Neural-network predictions for materials that may not exist (not simulated directly):

When Cr3 O15 W2 (I-4, no. 82) is calculated with ML-DFT (r2SCAN), the conduction-band effective mass is 4.1 m_e.
When Al0.5625Ga0.4375As0.3125Sb0.6875/InP on GaSb(001) is calculated with ML-HSE06 + SOC (remark: this method failed a lab check), the valence-band edge of Al0.5625Ga0.4375As0.3125Sb0.6875 above that of InP is 0.51 eV.
When substitutional Tb on the Cd site (Tb_Cd) in CdSe (cadmium(II) selenide) (F-43m, no. 216) is calculated with ML-hybrid DFT (HSE06) (remark: further charges may be stable; 4f levels left out), the (+1/0) CTL above the VBM is 1.51 eV.
We ran ML-r2SCAN+rVV10 on Sc1 Y1 Zn1 (P4/nmm, no. 129) and found that its shear modulus μ is 36.5 GPa.
We ran ML-r2SCAN+rVV10 on 1L GaSe in contact with Ta2Se and found that its work per unit area to rigidly separate the interface is 0.28 J m⁻².
We ran ML-r2SCAN+rVV10 on a bilayer of ReAg2Br6 (remark: this method failed a lab check) and found that its work of adhesion is 0.241 J m⁻².
We ran ML-hybrid DFT (HSE06) on C3H3N5O4 (P21/c) and found that its optical dielectric constant is 2.85.
When Au1 Ga3 K4 O8 (P4_2/mmc, no. 131) is calculated with ML-DFT (r2SCAN), the clamped-ion permittivity ε_∞ computed with the r2SCAN functional is 3.21.